Estimated by a model fitted to DFT

Fm-3m ScAs(100) on P4/nmm LaOF(001); ML-r2SCAN+rVV10 (remark: this method failed a lab check: work of separation); work of separation: 1.7 J/m²
zinc(0001) bonded to yttrium phosphate (100) (zircon structure); ML-r2SCAN+rVV10 (remark: this method failed a lab check: a work of adhesion's change between two substrates); work of separation: 0.5 J/m²
B2 TbMg(100) on fcc copper(111); ML-r2SCAN+rVV10; work of separation: 2.7 J/m²
Cmcm ScGe(111) on P63/m Nb3Te4(10-10); ML-r2SCAN+rVV10; work of separation: 1.3 J/m²
monoclinic tantalum triselenide (10-1) on B2 VTc(111); ML-r2SCAN+rVV10; work of separation: 2.3 J/m²
cubic LaCd(111) on palmierite-type Ba₃P₂O₈(0001); ML-r2SCAN+rVV10 (remark: this method failed a lab check: work of separation); work of separation: 1 J/m²
fcc nickel(100) on rock-salt sodium hydride (100); ML-r2SCAN+rVV10 (remark: this method failed a lab check: work of separation); work of separation: 1.5 J/m²
cubic zirconium dodecaboride (110) on rhombohedral rhodium trifluoride (01-12); ML-r2SCAN+rVV10 (remark: this method failed a lab check: work of separation); work of separation: 2.2 J/m²
tetragonal copper dialuminide (211) on orthorhombic calcium chloride (110); ML-r2SCAN+rVV10 (remark: this method failed a lab check: work of separation); work of separation: 0.4 J/m²
tetragonal AlInAs₂(100) [zincblende (110)] on cubic zinc selenide (100); ML-r2SCAN+rVV10; work of separation: 0.7 J/m²
monoclinic Nb₂Se(001) on rhombohedral IGZO(11-20); ML-r2SCAN+rVV10 (remark: this method failed a lab check: work of separation); work of separation: 1.2 J/m²
C2/m Gd3BiO3(100) on I41/a SrWO4(001); ML-r2SCAN+rVV10; work of separation: 1.1 J/m²
P4/mmm TiAlN2(001) [rock salt (100)] on Pm-3m ZrIr3(100); ML-r2SCAN+rVV10; work of separation: 3.9 J/m²
titanium(0001) bonded to ruthenium dioxide (101) (rutile structure); ML-r2SCAN+rVV10 (remark: this method has passed no lab check, and failed one on pairs that react); work of separation: 7.1 J/m²
hexagonal LiPd(10-11) on orthorhombic magnesium silicon nitride (010); ML-r2SCAN+rVV10 (remark: this method failed a lab check: work of separation); work of separation: 1.7 J/m²
P4/mmm TiAl(101) on Pnma Co2Si(101); ML-r2SCAN+rVV10; work of separation: 4.6 J/m²